Values estimated by a neural network:

Calculations on Ti7Sc9Sb9 (space group C2, no. 5) with ML-PBEsol yield an estimated VBM–CBM gap of 0.0 eV.

With ML-r²SCAN, we obtain for Mg2GeS4 (space group I-42m, no. 121) (at 300 kelvin) a lattice thermal conductivity κ_pure of isotopically pure material of 7 W/(m·K).

With ML-r²SCAN, we obtain for the (101) surface of YZnAsO (space group P4/nmm) (from the bulk band edges) a VBM depth below vacuum of 3.8 eV.

Calculations on a PrCrTe3(1 0 1) slab (space group Pnma, no. 62) with ML-r2SCAN+rVV10 yield a surface energy of 0.7 J m⁻².

With ML-r2SCAN+rVV10 with HSE06 band edges, we obtain for the CaF2(111)/MgSe2(110) interface, lattice match 2 a valence-band edge of the film above that of the substrate of -4.9 eV.

With ML-HSE06, we obtain for amorphous GeAsTeS (atomic ratio Ge:As:Te:S = 28:13:32:27) (remark: a learned potential made the glass) an estimated E_g excluding tail states of 1.7 eV.

Calculations on the WSi2(110)/Sr2SnS4(010) interface with ML-r2SCAN+rVV10 with HSE06 band edges (remark: this method failed a lab check) yield a barrier height Φ_Bn of 1.3 eV.

Calculations on a PdAuRe2N4(10-10) slab (space group P-6m2, no. 187) with ML-r²SCAN yield an E_vac − E_F of 5.5 eV.